Fe3Si on Si(001) / ML-r2SCAN with HSE06 band edges (remark: this method failed a lab check) / n-type Schottky barrier 0.51 eV
ZrInBi (I4/mmm) / ML-r2SCAN+rVV10 / estimated energy band gap 0.00 eV
SeTh (Pnma, no. 62) / ML-r2SCAN / rigidity modulus 40.4 GPa
SrZr$_{0.25}$Ti$_{0.75}$O$_3$/PbHfO$_3$ heterostructure, strained to NdGaO$_3$ (001) / an ML model of a dielectric-dependent hybrid + spin-orbit coupling (remark: this method failed a lab check) / band offset CBM(second layer) − CBM(first layer) 0.32 eV
Nb2Pd3O8 (Pbam), W on Nb's site / ML-HSE06 (remark: further charges may be stable) / (0/+) donor level above the valence band 1.59 eV
Ca$_2$Hf$_3$MgS$_9$ (C222, no. 21), neutral sulfur vacancy defect (VS), sulfur chemical potential at its upper limit / ML-r2SCAN / defect formation energy 4.01 eV
Sn (Fd$\bar{3}$m, no. 227), isolated Cu impurity / ML-r2SCAN / ΔH$_{sol}$ (elemental solute reference) 1.29 eV
58.5La$_2$O$_3$–30.5SiO$_2$–11Al$_2$O$_3$ glass (mol%) / ML-r2SCAN+rVV10 (remark: a learned potential made the glass) / gravimetric density 5.44 g/cm3
83.7SiO$_2$–9.3B$_2$O$_3$–7Al$_2$O$_3$ glass (mol%) / ML-r2SCAN+rVV10 (remark: a learned potential made the glass) / gravimetric density 2.20 g/cm3
Ca$_2$N/1L-GeS / ML-r2SCAN+rVV10 / unrelaxed interfacial cleavage energy 2.28 J/m2
YVO$_4$ (I4$_1$/a, no. 88), substitutional samarium on the yttrium site (Sm$_\text{Y}$) / an ML model of the study of a defect (r2SCAN, against HSE06's band edges) (remark: further charges may be stable) / defect formation energy (DFE) with E$_F$ at the center of the band gap, under defect-favoring growth conditions 0.19 eV
TiOBr (011) (Pmmn, no. 59), from the bulk band edges / ML-HSE06 / IP 6.38 eV